Estimates, from a fitted model

For each compound: ML-estimated α_L [10⁻⁶/K]; ML-estimated temperature of fusion [K]; ML-estimated formation energy [eV/at.]; ML-estimated Debye θ [K]; ML-estimated total thermal conductivity [W/(cm K)]
P0.95Sb0.05 10 830 -0.01 320 0.084
S3SbY 13 1200 -1.3 250 0.0118
Cs0.16Al1.84Se3 13 1400 -1.2 240 0.0110
Os0.7Ru0.3 5.3 2900 -0.03 490 0.97
Ti2Al0.7Sn0.3C 9 2200 -0.76 630 0.286
Cd2FeH8K6Te2 28 750 -0.47 200 0.0090
BSeSn2 11 890 -0.20 230 0.148
Al0.9814Ga0.0626Ni0.904Pt0.048 13 1600 -0.64 470 0.452
BaPt2S4 11 1300 -0.9 200 0.0230
Mo0.04V0.96 8 2100 -0.04 390 0.268
ClHO 40 190 -0.34 190 0.0162
B3GdO10Sr4 9 1800 -3.3 410 0.0153
ordered Hf0.5Ti0.5Cl3 17 930 -2.0 190 0.0137
ErBiO3 10 1700 -2.6 290 0.0151
La0.06Ta0.94N1.02 5.9 2800 -1.2 460 0.178
K2O25W6Zr3 0.1 1500 -2.6 290 0.0283